Surrogate-model predictions

[ML-estimated r2SCAN+rVV10] B (011̄2)/AgYTe₂ (001) interface: W_sep = 1.7 J/m²
[ML-estimated r2SCAN+rVV10] TiIr₃ (110)/Nb₄AlC₃ (0001) interface: W_sep = 5.85 J/m²
[ML-estimated r2SCAN+rVV10] P42/nmc HfO2(001) on F-43m AlP(100): W_sep = 1.09 J/m²
[ML-estimated r2SCAN+rVV10] Fm-3m Ag(110) on P4/mmm K2PdCl4(100) (remark: this method failed a lab check: work of separation): W_sep = 0.48 J/m²
[ML-estimated r2SCAN+rVV10] MgAl₂C₂ (0001)/CaS (100) interface: W_sep = 0.63 J/m²
[ML-estimated r2SCAN+rVV10] NiS (112̄0)/Zr₃AlN (001) interface: W_sep = 3.4 J/m²
[ML-estimated r2SCAN+rVV10] ScGe₂ (021)/OsSb₂ (010) interface (remark: this method failed a lab check: work of separation): W_sep = 1.63 J/m²
[ML-estimated r2SCAN+rVV10] Cd (0001) on GaN (112̄0) (remark: this method failed its lab check): W_sep = 1.03 J/m²
[ML-estimated r2SCAN+rVV10] Ir₃Si (101)/NbAs₂ (101̄) interface: W_sep = 2.62 J/m²
[ML-estimated r2SCAN+rVV10] P63/m Nb3Se4(10-10) on Fm-3m LaSb(100): W_sep = 1.02 J/m²
[ML-estimated r2SCAN+rVV10] Fm-3m Pb(100) on P-43m Cu3TaS4(100) (remark: this method failed a lab check: work of separation): W_sep = 0.78 J/m²
[ML-estimated r2SCAN+rVV10] Pm-3m LuMg(100) on Pnma SrCaGe(100) (remark: this method failed a lab check: work of separation): W_sep = 1.12 J/m²
[ML-estimated r2SCAN+rVV10] NdCd (100)/Ti₂GaN (0001) interface: W_sep = 3.01 J/m²
[ML-estimated r2SCAN+rVV10] CuBS₂ (101)/K₂S (110) interface: W_sep = 0.86 J/m²
[ML-estimated r2SCAN+rVV10] Au (100)/VH₂ (110) interface: W_sep = 2.37 J/m²
[ML-estimated r2SCAN+rVV10] I41/amd Sn(100) on I41/amd BaCu2O2(100) (remark: this method failed a lab check: work of separation): W_sep = 0.88 J/m²
[ML-estimated r2SCAN+rVV10] PaAs (100)/Rh (111) interface: W_sep = 4.41 J/m²
[ML-estimated r2SCAN+rVV10] Ti (0001) on Mo-terminated Mo₃Si (001) (remark: this method has passed no lab check, and failed one on pairs that react): W_sep = 4.75 J/m²
[ML-estimated r2SCAN+rVV10] LiTl (100)/V₃Ge (111) interface: W_sep = 2.3 J/m²
[ML-estimated r2SCAN+rVV10] FeNi (101)/RbI (110) interface (remark: this method failed a lab check: work of separation): W_sep = 0.49 J/m²
[ML-estimated r2SCAN+rVV10] Pd₃S (110)/SiGe (110) interface (remark: this method failed a lab check: work of separation): W_sep = 3.02 J/m²
[ML-estimated r2SCAN+rVV10] Sc₂C (011̄1)/ScPtSb (100) interface (remark: this method failed a lab check: work of separation): W_sep = 2.02 J/m²
[ML-estimated r2SCAN+rVV10] TiO (201̄)/Zr₂InN (0001) interface: W_sep = 2.79 J/m²
[ML-estimated r2SCAN+rVV10] CuZn (110) on SrO (001) (remark: this method failed a lab check: a work of adhesion's change between two substrates): W_sep = 0.9 J/m²